ML estimates

ML-r2SCAN on a learned potential's paths run on AgCr2O8Sc (I-4m2), Ag vacancy diffusion, ion charge: 1, path: the easiest finished: barrier height for migration = 1.55 eV
ML-HSE06 on a learned potential's paths run on Ca2O16Zr7 (P-4b2), Ca vacancy diffusion, ion charge: 2, path: the easiest finished: barrier height for migration = 1.16 eV